MgMnRh2C (P63/mcm) / ML-DFT-r2SCAN / G-modulus: 74 GPa
Hf(SeO₃)₂ (P-3) / ML-r²SCAN+rVV10 / G-modulus: 21.4 GPa
TiTaFe₄Ge₂ (P4/mmm) / ML-DFT-r2SCAN / G-modulus: 109 GPa
Ca8AgN4 (I4/m) / ML-DFT-r2SCAN / G-modulus: 22.5 GPa
Sr₃Ca₅ZrGeS₁₂ (Imm2) / ML-r²SCAN+rVV10 / G-modulus: 30.2 GPa
Sc₇Cr₄Ga₄Pd₃ (P4/mmm) / ML-DFT-r2SCAN / G-modulus: 47.9 GPa
Ba₂Sm₇Ni₈Pt₃ (C2/m) / ML-DFT-r2SCAN / G-modulus: 20.0 GPa
HfSi3 (I-43m) / ML-DFT-r2SCAN / G-modulus: 65 GPa
AgAl2O3(OH) (Cm) / ML-r²SCAN+D4 / G-modulus: 57 GPa
LaCrO₄F (P-1) / ML-r²SCAN+U / G-modulus: 20.5 GPa
Nb₆PdPt (Pm-3) / ML-DFT-r2SCAN / G-modulus: 87 GPa
BaNiO3 (Pnma) / ML-r²SCAN+U / G-modulus: 32.5 GPa